formula	symmetry	case	method	migration energy [eV]
MgInTeSO6	Pnnm	O migration by the vacancy mechanism, charge: -2, path: the easiest	ML-r²SCAN on a learned potential's paths	0.6
sodium yttrium zirconium sulfide (NaYZrS$_4$)	P2/m	sulfur vacancy migration, ion charge: -2, path: the easiest	ML-r²SCAN on a learned potential's paths	1.3
osmium iridium oxide (Os$_3$IrO$_8$)	Immm	oxygen vacancy migration, path: the easiest	ML-r²SCAN on a learned potential's paths	2.7
barium iridium oxide (BaIrO$_3$)	C2/c	oxygen vacancy migration, path: the easiest	ML-r²SCAN on a learned potential's paths	1.8
Hf2Si2Mo2C	Cmmm	Mo migration by the vacancy mechanism, path: the easiest	ML-r²SCAN on a learned potential's paths	3.0
C$_{14}$H$_{13}$N$_5$O$_5$S	P$\bar{1}$	O$_{\mathrm{i}}$ diffusion, path: the easiest	ML-HSE06 on a learned potential's paths	0.8
Fe$_4$Ir intermetallic	I4/m	iron vacancy migration, path: the easiest	ML-r²SCAN on a learned potential's paths	0.8
La$_4$SnSbO$_8$	Pm	lanthanum vacancy migration, ion charge: 2, path: the easiest	ML-r²SCAN on a learned potential's paths	2.0
Mn$_2$InSbO$_6$	P$\bar{1}$	indium vacancy migration, ion charge: 2, path: the easiest	ML-HSE06 on a learned potential's paths	1.6
samarium hafnium sulfide (Sm$_2$HfS$_5$)	Pnma	Sm$_{\mathrm{i}}$ diffusion, ion charge: 3, path: the easiest	ML-HSE06 on a learned potential's paths	1.3
BaS	Fm-3m	S migration by the interstitial mechanism, path: the easiest	ML-r²SCAN+rVV10 on a learned potential's paths	0.4
barium tin titanium oxide (Ba$_2$SnTiO$_6$)	Pc	oxygen vacancy migration, ion charge: -2, path: the easiest	ML-HSE06 on a learned potential's paths	0.6
BP	R$\bar{3}$m	phosphorus vacancy migration, ion charge: 3, path: the easiest	ML-HSE06 on a learned potential's paths	2.5
Si2BAs	I-42d	As migration by the vacancy mechanism, path: the easiest	ML-r²SCAN on a learned potential's paths	3.0
magnesium beryllium arsenide (Mg$_5$Be$_7$As$_8$)	P2$_1$/m	As$_{\mathrm{i}}$ diffusion, path: the easiest	ML-HSE06 on a learned potential's paths	0.7
zinc telluride (ZnTe)	-	Zn$_{\mathrm{i}}$ diffusion, ion charge: 2, path: the easiest	ML-r²SCAN on a learned potential's paths	0.4